Estimates, from a fitted model

Each compound, then its ML-estimated bulk modulus B [gigapascals]
GaGe2HO6 is 79
Na2ZrS3 is 40.6
NiGeO3 is 203
SmZn4SiAs2P3 is 73
SrP2Se6 is 25.8
Ta6N5 is 315
KIn(SiO3)2 is 86
NaNiH3 is 61
SnSiNi is 120
GdPd3B0.374Pt0.066 is 149
Zr2C is 138
Gd4Cr3Br3O9 is 92
BeB3H11 is 10.0
B0.67C0.3N0.7 is 262
Fe2P3 is 168
GaMo2N is 215
Na2Ni0.15Cu0.85F4 is 46.7
MnNiMo3O8 is 154
Mg3Ga is 44.3
NaCdF3 is 57
Be0.97Cl0.03 is 115
Te4O is 22.5
ZrC2 is 193
V0.96Nb0.04O0.0021 is 168
SnCO3 is 22.7
Os0.94Re0.06O2 is 287
SrHo2Fe2O7 is 164
HoZn0.91Pt1.09 is 116
FeRu2Pb is 184
Zn0.89Mn0.11S is 75
Ba14FeBi11 (I41/acd) is 29.2
Zn3Co2O6 is 200